Compound, Symmetry, System, Method, Remark, Result
Hf4MgSr3Ta2, #1, -, ML-r2SCAN meta-GGA, -, characteristic Debye temperature Θ 185 K
MnNiO9P2Zn, #62, -, ML-r2SCAN+U shifted to the HSE06 gap, -, optical birefringence (λ → ∞) 0.096
Ba5Si8O21, C2/c, "neutral Ba vacancy, Ba-rich", ML-r2SCAN meta-GGA, -, change in net magnetisation 1.94 Bohr magnetons
BaMg4Al2, P42/mnm, (100) surface, ML-r2SCAN meta-GGA, -, azimuthally averaged tensile surface stress 0.41 N/m
Pb2S5, #12, at a temperature of 300 K, ML-r2SCAN+rVV10, -, median mean free path of heat carriers 7.8 nm
AuCo2La4, #122, -, ML-r2SCAN meta-GGA, -, reflectance at 650 nm 61.4 %
CaInP2Pd5, #123, -, ML-r2SCAN meta-GGA, -, elastic constant C13 113 GPa
KLaO4Ti, #146, -, ML-r2SCAN meta-GGA, -, rate of change of the band gap with pressure 14 meV/GPa
AgAu3Zn4, #166, -, ML-r2SCAN meta-GGA, "probably metallic, and in good metals electrons carry most of the heat", κ_min 0.546 W m⁻¹ K⁻¹
Ba6PdAg, R-3, -, ML-r2SCAN meta-GGA, -, estimated Eg^SOC 0.00 eV
CdCsSe3Sm, #63, -, ML-r2SCAN+rVV10, -, F_vib(200 K) -18.0 meV atom⁻¹
GaNbO6Sr2, #14, -, ML-r2SCAN shifted to the HSE06 gap, -, estimated absorption onset energy minus bandgap 0.146 eV